Surrogate-model predictions for possibly hypothetical materials

formula	space group	method	remark	highest-frequency Γ mode without LO–TO splitting [cm-1]
NiAgYF6	P-31c	ML-r2SCAN+U+rVV10	without LO-TO splitting	496
CuMgIn2Al2O8	P-1	ML-r2SCAN meta-GGA	without LO-TO splitting	753
SnLa2Br2	P-3m1	ML-r2SCAN+rVV10	without LO-TO splitting	162
SnFeAg2S4	P-42m	ML-r2SCAN meta-GGA	without LO-TO splitting	332
In4MnFeSe8	R3m	ML-r2SCAN+rVV10	without LO-TO splitting	243
NiCr2AlLi4O8	Cmmm	ML-r2SCANh	without LO-TO splitting	716
C28H24CoN18	P-1	ML-r2SCAN meta-GGA	without LO-TO splitting	3381
MgAgF3	Pnma	ML-r2SCAN+U	without LO-TO splitting	513
MgLiB2F11	Im-3	ML-r2SCAN meta-GGA	without LO-TO splitting	1047
Tl4Si2Te5Se	Imm2	ML-r2SCAN+rVV10	without LO-TO splitting	421
HfSc7La8O24	P-1	ML-r2SCAN meta-GGA	without LO-TO splitting	661
Tl2Bi2Te5	P-3m1	ML-r2SCAN+rVV10	without LO-TO splitting	133
PrRbSiS4	P21	ML-r2SCAN+rVV10	without LO-TO splitting	566
GaMn7LaBa15O29	Amm2	ML-r2SCAN+U	without LO-TO splitting	673
IrHfYBaO8	P-1	ML-r2SCAN meta-GGA	without LO-TO splitting	768
SrCs2GeO4	P21/c	ML-r2SCAN+U	without LO-TO splitting	753
Mg3Rb2K4GeF16	P-1	ML-r2SCAN meta-GGA	without LO-TO splitting	584
ordered Cs0.5Li0.5PuS2	Cmcm	ML-r2SCAN+rVV10	without LO-TO splitting	395
RbAgNpS3	Cmcm	ML-r2SCAN+rVV10	without LO-TO splitting	307
Mn2Y2O5	C2/m	ML-r2SCAN+U	without LO-TO splitting	576
Ba2LaPrC4O12	C2/c	ML-r2SCAN meta-GGA	without LO-TO splitting	1496
Nb2LaCsO7	P4/mmm	ML-r2SCAN meta-GGA	without LO-TO splitting	926
MoLaBO6	P21	ML-r2SCAN meta-GGA	without LO-TO splitting	1337
TaWLiO6	R3	ML-r2SCAN meta-GGA	without LO-TO splitting	983
NaCaAs	F-43m	ML-r2SCAN0	without LO-TO splitting	199
GaAgTe2	I41/a	ML-r2SCAN meta-GGA	without LO-TO splitting	209
GaCoCuSe4	Imma	ML-r2SCAN+U	without LO-TO splitting	280
MgSbF5	P-1	ML-r2SCAN meta-GGA	without LO-TO splitting	580
WOF3	P41	ML-r2SCAN+U	without LO-TO splitting	923
La3Co8Tl2	P-3m1	ML-r2SCAN meta-GGA	without LO-TO splitting	267
PtP2	Cmc21	ML-r2SCAN meta-GGA	without LO-TO splitting	511
NiZrWO6	P-31c	ML-r2SCAN+U	without LO-TO splitting	825